Rough figures, taken from calculations and perturbed at random.

Approximate r2SCAN meta-GGA puts the barrier to migration along the (0 0 1) plane for Ga-vacancy-assisted migration of Ga-site Y in gallium nitride GaN (3- charge state) at 2.56 eV.
When Be on Al's site next to Hf on Al's site in wurtzite AlN (P63mc) is treated with approximate r2SCAN meta-GGA, the E_bind for (Be_Al-Hf_Al) (q = -1) from Be_Al (q = -1) + Hf_Al (q = 0) (positive = bound) is 0.52 eV.
With the approximate r2SCAN meta-GGA functional, the valence band offset (Si0.5Ge0.5 relative to Si) for the Si0.5Ge0.5-on-Si(110) heterojunction (remark: the alloy is an ordered stand-in) works out to about 0.39 eV.
Method: approximate HSE06 hybrid DFT; property: E_bind for Fermi level at the valence band maximum (positive = bound); structure: a Si vacancy next to a H interstitial in O4SiZr (I41/amd) (remark: the host may rearrange around v_Si–H_i(+1); v_Si(0) can rearrange into a lower defect; the host may rearrange around v_Si(0); v_Si can rearrange into a lower defect); value: about 2.27 eV.
Note that the approximate r2SCAN (VASP, relaxed, k points: 4) energy change on segregation from the bulk for C substituting for Ge on the film side of the interface between Si0.5Ge0.5 and amorphous Ti0.50(Si,Ge)0.50 (sample 17, site 1, coordinated by 3 Ge and 1 Si) is about 0.18 eV.
Within the approximate r2SCAN (VASP, relaxed, force limit: 0.01, spin orbit: False) approximation, the energy change on segregation from the bulk for wide sample 8 of the a-Ti0.50(Si,Ge)0.50/Si0.5Ge0.5 interface with the Ge atom at film site 4 replaced by Sb (coordination shell of 1 Ti, 3 Ge and 1 Si) takes the value -1.29 eV.
For the E_bind for neutral pair from neutral constituents (positive = bound) for P on the N site next to interstitial Ga in gallium nitride GaN, the approximate HSE06 hybrid DFT value is 0.3 eV.
If approximate HSE06 hybrid DFT is used for a Zr vacancy next to a H interstitial in O4SiZr (I41/amd) (remark: the host may rearrange around v_Zr–H_i(0); the host may rearrange around v_Zr(0)), the resulting E_bind for neutral pair from neutral constituents (positive = bound) is about 6.0 eV.
